# ML estimates

When amorphous Sb31Ga20Ti13Te36 is calculated with ML-r2SCAN with HSE06's shift (remark: a learned potential made the glass; this method failed a lab check), the estimated Tauc gap is 0.76 eV.